Estimated by a model fitted to DFT

{"compound": "Tm(10-10) covered by NdHg(100)", "method": "ML-r²SCAN+rVV10", "work per unit area to separate the interface into two free surfaces [J/m2]": 2.2}
{"compound": "Zr(0001) on LaAlO3(10−14) (rhombohedral perovskite structure)", "method": "ML-r²SCAN+rVV10", "remark": "this method failed a lab check: a work of adhesion's change between two substrates", "reversible work per unit area to separate the interface into two free surfaces [J/m2]": 2.4}
{"compound": "Fm-3m Cu(100) on Cmcm La3TaO7(001)", "method": "ML-r²SCAN+rVV10", "remark": "this method failed a lab check: work of separation", "work per unit area to separate the interface into two free surfaces [J/m2]": 1.1}
{"compound": "NaF(100) covered by ScVO4(101)", "method": "ML-r²SCAN+rVV10", "work per unit area to separate the interface into two free surfaces [J/m2]": 0.8}
{"compound": "RhTe(10-10) covered by WSi2(110)", "method": "ML-r²SCAN+rVV10", "work per unit area to separate the interface into two free surfaces [J/m2]": 1.9}
{"compound": "F-43m GaN(110) on Pnnm OsSb2(110)", "method": "ML-r²SCAN+rVV10", "work per unit area to separate the interface into two free surfaces [J/m2]": 1.7}
{"compound": "Ti5Al2C3(0001) covered by HfTe3(001)", "method": "ML-r²SCAN+rVV10", "work per unit area to separate the interface into two free surfaces [J/m2]": 2.7}
{"compound": "PbClF(001) covered by LaZn(110)", "method": "ML-r²SCAN+rVV10", "remark": "this method failed a lab check: work of separation", "work per unit area to separate the interface into two free surfaces [J/m2]": 0.9}
{"compound": "Sc2S3(001) covered by Si(110)", "method": "ML-r²SCAN+rVV10", "work per unit area to separate the interface into two free surfaces [J/m2]": 1.4}
{"compound": "I4/mmm Pa(110) on Cmcm Hf3AlN(001)", "method": "ML-r²SCAN+rVV10", "work per unit area to separate the interface into two free surfaces [J/m2]": 3.7}
{"compound": "P63/mmc CrSb(0001) on Fm-3m Pt(111)", "method": "ML-r²SCAN+rVV10", "work per unit area to separate the interface into two free surfaces [J/m2]": 4}
{"compound": "C2/m Zn2V2O7(110) on Pbcn Rh2O3(001)", "method": "ML-r²SCAN+rVV10", "work per unit area to separate the interface into two free surfaces [J/m2]": 1.3}
{"compound": "Ni2Si(001) covered by Zr2Se(110)", "method": "ML-r²SCAN+rVV10", "work per unit area to separate the interface into two free surfaces [J/m2]": 3.9}
{"compound": "P42/mnm V8N(100) on Pm-3m BaZrO3(100)", "method": "ML-r²SCAN+rVV10", "remark": "this method failed a lab check: work of separation", "work per unit area to separate the interface into two free surfaces [J/m2]": 2.3}
{"compound": "NaRhO2(10-14) covered by ZnGa2Te4(001)", "method": "ML-r²SCAN+rVV10", "work per unit area to separate the interface into two free surfaces [J/m2]": 1.2}
{"compound": "hexagonal Co(0001) covered by Ni3Si(110)", "method": "ML-r²SCAN+rVV10", "work per unit area to separate the interface into two free surfaces [J/m2]": 4.2}